We used a machine-learned model to estimate what the named method would give for every value below; these are not calculations or measurements. Some random noise has been added.

Next is the Al(i)–Na(Si) complex in Si-I, where surrogate HSE06 puts the E_bind (neutral defects, energy released on pairing) at 4.3 eV.
The impurity-modified work of separation that surrogate r²SCAN+rVV10 assigns to an interface holding C at an areal density of 7.6 nm^-2 between Cu(001) and MgF$_{2}$(110) (remark: this method failed a lab check: a work of adhesion's change between two substrates) is about 0.7 J m⁻².
We consider the Nb–Hf complex (Nbᵢ–Hfᵢ) in diamond cubic Si, for which the surrogate HSE06 association energy for neutral pair from neutral constituents (positive means attraction) is about 1.6 eV.
Our surrogate r²SCAN estimate of the interface segregation energy (referenced to the dopant inside the semiconductor, negative if the best interface site attracts it) for interstitial F where WGe$_{2}$ meets Si(111) (remark: an idealized interface) is about -1.24 eV.
The surrogate r²SCAN number for the work of separation after relaxation of CuAu(101) deposited over H at a dose of 5.9e14 cm^-2 on Ru-terminated RuSi(111) (remark: not checked against measurements) is about 1.9 J m⁻².
In the case of an interface holding B at 4.7 atoms per nm² between Cu(111) and BaO-terminated BaZrO$_{3}$(001) (remark: not checked against measurements), the work of separation (relaxed separated slabs minus the joined interface, per unit area, with the impurity on its preferred side) from surrogate r²SCAN is about 1.8 J m⁻².
Using surrogate r²SCAN+rVV10, we find that the film-substrate work of separation (including relaxation, with the impurity remaining on the surface where it is more stable) for the Co(0001)/tetragonal zirconia-type HfO$_{2}$(001) interface with F at an areal density of 3.9 nm^-2 (remark: this method failed a lab check: a work of adhesion's change between two substrates) is about 1.7 J m⁻².
Surrogate HSE06 puts the total association energy (energy released when the vacancy and all dopants come together, all species neutral) for the vacancy-centred Be2SV cluster in Si (silicon) at 5.70 eV.
Based on surrogate HSE06, the E_bind for neutral defects (positive if bound) for the complex formed by Au at the Ge position and interstitial Pt in zinc-blende SiGe (modeled as an ordered alloy) is estimated at 1.3 eV.
